Predictions of a model fitted to DFT for known or invented materials.

## CsC₄ClO₂F (space group #2)
ML-r2SCAN + spin-orbit coupling results
r2SCAN+SOC band gap: 3.22 eV

## CsZnB₃O₆ (space group #15)
ML-r2SCAN + spin-orbit coupling results
r2SCAN+SOC band gap: 4.94 eV